Calculated results with some random noise added

When substitutional magnesium on the aluminum sublattice next to magnesium in place of one aluminum atom in θ-Al2O3 is calculated with approximate HSE06, the binding energy (positive if they attract) (Mg_Al(0) + Mg_Al(+1) → Mg_Al–Mg_Al(+1)) is 0.21 eV. We ran approximate HSE06 on a N_O substitution paired with a titanium atom occupying a hafnium site in HfO2 (space group Pca21) and found that its binding energy (positive if they attract) (N_O(-1) + Ti_Hf(-2) → N_O–Ti_Hf(-3)) is -0.89 eV. When the N_O-V_O complex in Hf0.5Zr0.5O2 in hafnia's polar orthorhombic form, with Hf and Zr in alternate (001) planes is calculated with approximate HSE06 (remark: a level of N_O–v_O may be missing), the pair binding energy (N_O(-1) + v_O(-2) → N_O–v_O(-3)) is 0.19 eV. We ran approximate HSE06 on substitutional C on the Si site paired with Cl substituting for C at nearest-neighbour distance in 4H-SiC (remark: C_Si–Cl_C can rearrange into a lower defect) and found that its energy lowering upon pairing, C_Si(0) + Cl_C(0) → C_Si–Cl_C(0) is 2.86 eV. When Si on Zr's site next to interstitial F in monoclinic ZrO2 (space group P21/c) is calculated with approximate HSE06 (remark: Si_Zr–F_i(+1) can rearrange into a lower defect; Si_Zr–F_i can rearrange into a lower defect; the host may rearrange around Si_Zr–F_i(+1); the host may rearrange around F_i(0); F_i can rearrange into a lower defect), the binding energy for Si_Zr(+1) + F_i(0) → Si_Zr–F_i(+1) is 0.61 eV. When S on N's site next to interstitial H in wurtzite GaN (space group P63mc) is calculated with approximate HSE06, the Fermi-level-dependent binding energy at the conduction band's bottom is 0.38 eV. When one Zr atom in place of a host Ga atom immediately neighbouring substitutional Li on the Ga site in β-Ga2O3 is calculated with approximate HSE06, the charge-conserving binding energy for Li_Ga(-2) + Zr_Ga(+1) → Li_Ga–Zr_Ga(-1) is 1.41 eV.